Estimates from a network trained on simulations for possibly hypothetical materials (not calculations):

According to ML-r²SCAN+rVV10, melt-quenched amorphous boron-carbon-hydrogen (78 at.% B, 8 at.% C and 14 at.% H, ρ = 1.928 g/cm³) (remark: a learned potential made the glass) has a Young's modulus of 218 GPa.

At the ML-r²SCAN+rVV10 level, amorphous Al66Ti15Zn12Si7 oxide (remark: a learned potential made the glass) shows a Young's modulus of 136 GPa.

At the ML-r²SCAN+rVV10 level, melt-quenched amorphous silicon-carbon-hydrogen (21 at.% Si, 50 at.% C and 29 at.% H, ρ = 2.495 g/cm³) (remark: a learned potential made the glass) shows a Young's modulus of 219 GPa.

According to ML-r²SCAN+rVV10, melt-quenched amorphous Zr0.56Ta0.36Al0.08O2.14 (remark: a learned potential made the glass) has a Young's modulus of 121 GPa.

According to ML-r²SCAN, a-Fe0.81P0.14B0.05 (remark: a learned potential made the glass; the modulus is about 15% above a fully relaxed glass's) has a Young's modulus of 149 GPa.

At the ML-r²SCAN+rVV10 level, melt-quenched amorphous Se0.49S0.35Sn0.16 (remark: a learned potential made the glass) shows a Young's modulus of 13.9 GPa.

At the ML-r²SCAN+rVV10 level, melt-quenched amorphous Se0.51Ge0.33S0.16 (remark: a learned potential made the glass) shows a Young's modulus of 15.9 GPa.

At the ML-r²SCAN+rVV10 level, amorphous Ti74Zr16In10 oxide (remark: a learned potential made the glass) shows a Young's modulus of 126 GPa.

At the ML-r²SCAN+rVV10 level, melt-quenched amorphous La0.4Zn0.35Zr0.25O1.45 (remark: a learned potential made the glass) shows a Young's modulus of 93 GPa.

At the ML-r²SCAN+rVV10 level, melt-quenched amorphous Si0.54B0.32P0.14O1.91 (remark: a learned potential made the glass) shows a Young's modulus of 48.1 GPa.

At the ML-r²SCAN level, a-Ni0.47Fe0.4B0.13 (remark: a learned potential made the glass; the modulus is about 15% above a fully relaxed glass's) shows a Young's modulus of 140 GPa.

At the ML-r²SCAN+rVV10 level, melt-quenched amorphous Sn0.7Te0.21Ga0.09O1.95 (remark: a learned potential made the glass) shows a Young's modulus of 104 GPa.

At the ML-r²SCAN+rVV10 level, amorphous Se52Ti48 oxide (remark: a learned potential made the glass) shows a Young's modulus of 59 GPa.

At the ML-r²SCAN+rVV10 level, melt-quenched amorphous Ti0.82Ga0.18O1.91 (remark: a learned potential made the glass) shows a Young's modulus of 122 GPa.

At the ML-r²SCAN level, a-Co0.81B0.09Hf0.07Cr0.03 (remark: a learned potential made the glass; the modulus is about 15% above a fully relaxed glass's) shows a Young's modulus of 156 GPa.

According to ML-r²SCAN+rVV10, amorphous Nb69Bi31 oxide (remark: a learned potential made the glass) has a Young's modulus of 61 GPa.